These calculated values have been blurred a little, so none is exact

* HfZrO4 (Pc), complex of a Mg atom occupying a Hf site and a H atom at an interstitial site, an ordered alloy: approximate HSE06 pair binding energy (Mg_Hf(-2) + H_i(+1) → Mg_Hf–H_i(-1)) 0.87 eV
* rock-salt MgO, B on Mg's site next to a vacancy of O: approximate HSE06 (remark: B_Mg–v_O can rearrange into a lower defect) +2/+1 ionization level above the VBM 3.81 eV
* polar orthorhombic HfO2 (Pca21), single Ta atom replacing Hf immediately neighbouring one N atom in place of a host O atom: approximate HSE06 position of the +1/0 level above the VBM 1.67 eV
* beta-Ga2O3 (C2/m), C on O's site next to Zr on Ga's site: approximate HSE06 (remark: C_O–Zr_Ga(+4) has rearranged away from the named sites; C_O–Zr_Ga(+4) may not be converged) charge-conserving binding energy for C_O(+3) + Zr_Ga(+1) → C_O–Zr_Ga(+4) -0.52 eV
* Al2O3, mobile interstitial Ni carrying total charge +2, corundum, unpaired electrons: 2: approximate r2SCAN (remark: By the program's test, r2SCAN's top is a crossing of two electronic states, and not a smooth saddle) migration barrier (in all three dimensions) 3.39 eV
* diamond cubic Si (Fd-3m), complex of indium substituting for silicon and an indium atom occupying a silicon site: approximate HSE06 binding energy for E_F pinned at the valence band's top 1.2 eV
* hafnon, HfSiO4, single Hf vacancy as a nearest neighbour of a single Ti atom replacing Hf: approximate HSE06 binding energy with pair and constituents neutral 0.65 eV
* rutile GeO2, Al on the Ge site next to a V_O vacancy: approximate HSE06 binding energy (Fermi level at the conduction band's bottom) 0.35 eV
* wurtzite GaN (P63mc), As on the N sublattice in the first coordination shell of As substituting for N: approximate HSE06 binding energy at E_F = mid-gap -0.01 eV
* molybdenite (MoS2) (P63/mmc), complex of the Cl_S substitutional defect and Nb on the Mo sublattice at nearest-neighbour separation: approximate HSE06 binding energy associated with Cl_S(0) + Nb_Mo(-1) → Cl_S–Nb_Mo(-1) 0.57 eV
* BeO, +1 state of diffusing Li interstitials, wurtzite: approximate r2SCAN energy barrier for diffusion (excluding formation) (within the (0 0 1) plane) 1.21 eV
* monoclinic ZrO2, V_Zr vacancy next to a H_i interstitial: approximate HSE06 (remark: v_Zr can rearrange into a lower defect) binding energy at E_F = mid-gap 2.2 eV
* hexagonal La2O3, Ge interstitial, q = 0: approximate r2SCAN (remark: The lowest form's or the saddle's largest moves, in the smaller cell and then in HSE06, add up to over 0.8 Å, so HSE06's value is less sure) energy barrier for diffusion (excluding formation) (within the (0 0 1) plane) 1.04 eV
* InGaZnO4 (P2/m), single Mg atom replacing Zn adjacent to a vacancy left by a missing Zn atom, an ordered alloy: approximate HSE06 binding energy (Fermi level at mid-gap) -0.06 eV
* ZrSiO4 (I41/amd), vacancy-mediated N diffusion, zircon-type, on O's site, paired with a vacancy of O, charge -1: approximate HSE06 (remark: At the highest saddle the closed shell isn't the lowest electronic state) migration barrier (in all three dimensions) 4.42 eV
* W, vacancy-assisted Co on W sites (with V_W), bcc: approximate r2SCAN migration barrier (in all three dimensions) 1.93 eV
* zinc-blende AlAs, complex of substitutional Be on the Al sublattice and a V_Al vacancy: approximate HSE06 (remark: the host may rearrange around Be_Al–v_Al(0); Be_Al–v_Al can rearrange into a lower defect) transition level for 0/-2 relative to the VBM 0.93 eV
* InP, Ag in interstitial configuration carrying total charge +1, zinc-blende: approximate HSE06 migration enthalpy (in all three dimensions) 0.53 eV
* diamond, Mg on C's site next to Sn on C's site: approximate HSE06 defect-pair binding energy for Mg_C(+1) + Sn_C(0) + h⁺ → Mg_C–Sn_C(+2) 4.82 eV
* rock-salt TiN, S on the N site paired with a N vacancy: approximate r2SCAN kinetic barrier to long-range diffusion (in all three dimensions) 3.74 eV
* zinc-blende ZnTe, one Al atom in place of a host Zn atom next to an empty Zn lattice site: approximate HSE06 energy released by the reaction Al_Zn(+1) + v_Zn(-1) → Al_Zn–v_Zn(0) 0.3 eV
* zinc-blende SiC, Al substituting for Si paired with a missing Si atom: approximate HSE06 (remark: Al_Si–v_Si(+1) can rearrange into a lower defect; Al_Si–v_Si can rearrange into a lower defect; Al_Si(0) may not be converged; v_Si(+1) can rearrange into a lower defect; v_Si can rearrange into a lower defect) complex binding energy for total charge +1 0.42 eV
* rhombohedral LaAlO3, one Hf atom in place of a host Al atom directly beside a vacancy left by a missing O atom: approximate HSE06 binding energy of the +2 complex -0.94 eV
* wurtzite AlN, Ge on Al's site next to Hf on Al's site: approximate HSE06 ε(+2/0) referenced to the valence band edge 3.94 eV